A fitted model's guesses

| compound | space group | system | functional | result |
|---|---|---|---|---|
| Zr | P6/mmm, no. 191 | dilute solid solution of copper | ML-DFT-r2SCAN | heat of solution from its element 0.56 eV |
| Sn5Cd3Mg2Ba5S20 | I-4, no. 82 | - | ML-DFT-HSE06 | estimated band gap 3.05 eV |
| InYAg2I6 | R-3m, no. 166 | - | ML-r2SCAN+rVV10 | electron effective mass 0.87 electron masses |
| Ba2Zn2As3 | C2/m | - | ML-r2SCAN+rVV10 | shear modulus 32.1 GPa |